Estimated by a model fitted to DFT

1. hexagonal Ta5N6 (0001)/orthorhombic Ge2ON2 (010) interface: ML-estimated r²SCAN+rVV10 (remark: this method failed a lab check: work of separation) work of separation 3.29 J/m²
2. tetragonal CoPt (100)/cubic ScAl3 (110) interface: ML-estimated r²SCAN+rVV10 work of separation 4.01 J/m²
3. tetragonal MgH2 (110)/cubic SnF3 (110) interface: ML-estimated r²SCAN+rVV10 work of separation 0.74 J/m²
4. orthorhombic IrGe (001)/cubic VRh3 (110) interface: ML-estimated r²SCAN+rVV10 work of separation 3.89 J/m²
5. cubic FeRh (100)/rhombohedral KNdTe2 (0001) interface: ML-estimated r²SCAN+rVV10 (remark: this method failed a lab check: work of separation) work of separation 0.56 J/m²
6. cubic ThP (100)/cubic IrP3 (100) interface: ML-estimated r²SCAN+rVV10 (remark: this method failed a lab check: work of separation) work of separation 2.06 J/m²
7. cubic ErAs (100)/tetragonal ZrAl3 (001) interface: ML-estimated r²SCAN+rVV10 work of separation 2.01 J/m²
8. Pm-3m TbHg(110) on I-43d Sc4C3(110): ML-estimated r²SCAN+rVV10 (remark: this method failed a lab check: work of separation) work of separation 2.52 J/m²
9. Cd(0001) on Ta-ended TaB2(0001) (aluminium diboride structure): ML-estimated r²SCAN+rVV10 (remark: this method has passed no lab check, and failed one on pairs that react) work of separation 3.08 J/m²
10. hexagonal MoP (10-10)/trigonal MgBe2N2 (10-11) interface: ML-estimated r²SCAN+rVV10 (remark: this method failed a lab check: work of separation) work of separation 0.73 J/m²
11. P-3m1 PtSe2(0001) on P4/nmm CuMnAs(100): ML-estimated r²SCAN+rVV10 work of separation 1.09 J/m²
12. P63/mmc Pt2B(10-10) on Pnnm PtGe2(010): ML-estimated r²SCAN+rVV10 work of separation 2.33 J/m²
13. La (001)/NaCl (110) stack: ML-estimated r²SCAN+rVV10 (remark: this method failed a lab check: a work of adhesion's change between two substrates) work of separation 0.59 J/m²
14. cubic Rh (111)/hexagonal Pd2Ge (10-10) interface: ML-estimated r²SCAN+rVV10 work of separation 3.59 J/m²
15. cubic LaRu2 (111)/orthorhombic TaNi3 (010) interface: ML-estimated r²SCAN+rVV10 work of separation 3.87 J/m²
16. Fm-3m YSb(100) on Cmcm YGe(001): ML-estimated r²SCAN+rVV10 work of separation 1.07 J/m²